A fitted model's guesses (not calculations):

Si0.8125Ge0.1875/In0.5625Ga0.4375As0.375P0.625 on ZnSe(001) | ML-HSE06+SOC (remark: this method failed a lab check) | hole barrier from the first layer into the second: 0.15 eV
film of TmMg(111) on La2Si2O7(011) | ML-r2SCAN+rVV10 with HSE06 band edges (remark: this method failed a lab check; 4f levels left out) | electron barrier: 1.72 eV
amorphous CaS on GaN | ML-r2SCAN with hybrid band edges (remark: a learned potential made the glass; this method failed a lab check) | electron barrier: 1.09 eV
Ca5Zn2Sn5 in Cmcm | ML-r²SCAN | predicted band gap: 0.00 eV
(012) SrAl2SiO3N2 surface in P212121 | ML-r²SCAN | surface energy: 1.76 J/m²
Ti6BeBNO13 in P-6 | ML-r²SCAN | shear modulus: 72 GPa
Zr3Be on top of a-Al2O3 | ML-r²SCAN (remark: a learned potential made the glass; this method failed a lab check) | effective work function: 3.67 eV
amorphous Al48Co31Hf21 oxide | ML-r2SCAN+rVV10 (remark: a learned potential made the glass) | formation energy: -2.99 eV/atom
ZrAl2Tl4Cr2O13 in Cc | ML-r²SCAN | mean lattice thermal conductivity with one isotope of each element at 300 K by the Boltzmann equation in r2SCAN: 0.70 W/(m K)
PrP5O14 in Cm | ML-r²SCAN | mean electron effective mass: 0.58 electron masses
K2AuTaS4 in Fddd, at 300 K | ML-r2SCAN+rVV10 | isotopically pure lattice thermal conductivity: 0.51 W/(m K)
Ge(SeO3)2 in P21/c, at 300 K | ML-r²SCAN | isotopically pure lattice thermal conductivity: 10.3 W/(m K)